Estimates, from a fitted model

Columns: ML-estimated band gap [electron-volts]; ML-estimated atomic volume Ω [Å³]; ML-estimated enthalpy of formation [eV/atom]; ML-estimated thermal conductivity k [W/(m K)]; ML-estimated dielectric constant
Co2.89Ni0.11O4 1.46 9.4 -1.3 9.4 11.3
Co0.4Cu1.6O 2.22 12.5 -0.69 3.52 8.4
tetragonal TbMgPO (P4/nmm, tetragonal) 2.19 17.3 -2.4 4.23 17.2
Ga0.99Al0.01CuO2 2.47 11.2 -1.6 6.4 9.5
KBaGdSe3 3.03 31 -2.1 1.44 12.3
Tl4PbBr6 2.81 33 -0.9 0.271 30.2
ordered Mg0.5Zn0.5S 4.22 21 -1.4 6.8 7.5
La2Tm2Br2O5 5.39 18.0 -3.6 2.19 15.7